* titanium in #194, Cr as a dilute alloying solute: ML-DFT (r2SCAN) impurity solution energy relative to its pure element 0.58 eV